Output of a DFT surrogate for materials that may not exist (not calculations)

With ML-r2SCAN shifted to the HSE06 gap, we obtain for SrVFTeO<sub>6</sub> (space group P2<sub>1</sub>/c, no. 14) a birefringence at long wavelengths of 0.093. With ML-r²SCAN, we obtain for the barium cadmium cerium oxide Ba<sub>3</sub>CdCe<sub>2</sub>O<sub>9</sub> (space group P6<sub>3</sub>/mmc, no. 194) a vibrational free energy (600 K) of -127 meV/atom. With ML-r2SCAN+U shifted to the HSE06 gap, we obtain for NaTbP<sub>2</sub>O<sub>7</sub> (space group Pnma, no. 62) an onset of direct absorption at 10 per μm of 8.53 eV. Calculations on the strontium aluminum germanide Sr<sub>2</sub>Al<sub>2</sub>Ge<sub>3</sub> (space group C2/m, no. 12) with ML-r²SCAN yield a permittivity at 633 nm (ε2) of 10.2. With ML-r²SCAN, we obtain for the terbium ruthenium silicide Tb<sub>3</sub>Ru<sub>4</sub>Si<sub>12</sub> (space group Cmce, no. 64) an interband ε2 (1.25 eV) of 17.3. Calculations on Sr3Pa2PuP6 (space group C2/m) with ML-r2SCAN+rVV10 yield a mean sound speed of 3.03 km/s. Calculations on Au3AlO6 (space group P-1) with ML-r²SCAN yield an electron polaron binding of 91 meV. With ML-r2SCAN+U, we obtain for MgV<sub>5</sub>Bi<sub>3</sub>As<sub>2</sub>O<sub>19</sub> (space group P1, no. 1) (calculated at 300 K) a lattice thermal conductivity (c) of 1.59 W/(m K). Calculations on BaPt<sub>2</sub>Al<sub>9</sub> intermetallic (space group I4<sub>1</sub>/amd, no. 141) with ML-r²SCAN yield an elastic constant (C12) of 67 GPa. Calculations on the cesium thallium plutonium oxide Cs<sub>2</sub>TlPu<sub>3</sub>O<sub>12</sub> (space group R-3m, no. 166) with ML-r²SCAN yield a magnetisation of 0.098 T. With ML-r²SCAN, we obtain for Na<sub>5</sub>NAt<sub>2</sub> (space group Immm, no. 71) a predicted band gap with spin-orbit coupling of 0.93 eV. With ML-r2SCANh, of the electrons alone, at long wavelengths, we obtain for the barium samarium copper telluride BaSmCuTe<sub>3</sub> (space group Cmcm, no. 63) a birefringence of 0.175. Calculations on Ga2SnO4 (space group Ama2) with ML-r²SCAN yield a largest thickness coupling k2 of 14.17 %. With ML-r2SCAN+rVV10 with HSE06 band edges, we obtain for I41/a ZrGeO4(001) on R-3m Bi2Se3(0001) a conduction offset (film less substrate) of 2.64 eV. With ML-r²SCAN, we obtain for Ca<sub>10</sub>(SbO<sub>4</sub>)<sub>6</sub>Se (space group P-3, no. 147) a hydrostatic bulk modulus of 107 GPa. With ML-r²SCAN, we obtain for the sodium lead oxide Na<sub>2</sub>Pb<sub>2</sub>O<sub>3</sub> (space group I2<sub>1</sub>3, no. 199) an electronic polarisability of 17.3 Å³ per formula unit. Calculations on monoclinic CoGe(100) on top of hexagonal CdS(10-10) with ML-r2SCAN+rVV10 yield an interface dipole of -0.25 eV. With ML-r²SCAN, we obtain for CoPSe (space group P2<sub>1</sub>3, no. 198) a distance to the next conduction band of its spin of 0.02 eV. Calculations on Au(NO<sub>2</sub>)(NO<sub>3</sub>)<sub>4</sub> (space group P2<sub>1</sub>/c, no. 14) with ML-r2SCAN+rVV10 yield a gap slope with pressure of 6 meV/GPa. With ML-r²SCAN, we obtain for Sc12Ni6O (space group Im-3) an interband ε2 (1.25 eV) of 25.9. Calculations on the barium bismuth aluminum selenide Ba<sub>2</sub>BiAlSe<sub>5</sub> (space group Pnma, no. 62) with ML-r²SCAN yield a vibrational free energy (200 K) of -11.2 meV/atom. With ML-r²SCAN, we obtain for Mg4GaP3 (space group Pmm2) a resistivity times mean free path along best axis of 41.1 ×10⁻¹⁶ Ω m². Calculations on Mg<sub>2</sub>Al<sub>10</sub>Cu<sub>5</sub>Au<sub>4</sub> intermetallic (space group Imm2, no. 44) with ML-r²SCAN yield a width of hyperbolic range of 0.000 eV. With ML-r2SCAN+rVV10 shifted to the HSE06 gap, we obtain for CrPSe2S2 (space group C2/m) a refractive index at long wavelengths of 2.77. Calculations on S4H4CaBr2N6 (space group C2/c) with ML-r2SCAN+rVV10 yield a minimum lattice thermal conductivity of 0.666 W/(m K). Calculations on BaAg<sub>2</sub>SiSe<sub>3</sub>S (space group P1, no. 1) with ML-r2SCAN+rVV10 yield a highest phonon frequency of 510 cm-1. Calculations on Ba<sub>2</sub>Ag<sub>4</sub>GaZr<sub>3</sub> intermetallic (space group P-4m2, no. 115) with ML-r²SCAN yield an absorption of a small sphere in water (700 to 1350 nm) of 6.36 μm²/μm³. Calculations on a hydrogen interstitial defect in TlGeS<sub>2</sub> (space group Pnma, no. 62) (at the defect's most favorable μ limit) with ML-r2SCAN+rVV10 with HSE06 band edges (remark: further charges may be stable) yield a formation energy with Fermi level at valence band top (charge +1) of -0.02 eV. Calculations on the copper strontium sulfide Cu<sub>3</sub>SrS<sub>4</sub> (space group I-42m, no. 121) with ML-r²SCAN yield a mean sound speed of 2.61 km/s. With ML-r2SCAN+rVV10, we obtain for Ba3TlZnBi2Sb (space group P21) a distance to the next conduction band of 0.15 eV. With ML-r²SCAN, we obtain for the vanadium manganese cobalt silicide VMnCoSi (space group F-43m, no. 216) a Poisson ratio of 0.283. With ML-r²SCAN, we obtain for Al<sub>15</sub>Co<sub>2</sub>Ag<sub>3</sub>Mo intermetallic (space group R-3m, no. 166) a Poisson ratio of 0.274.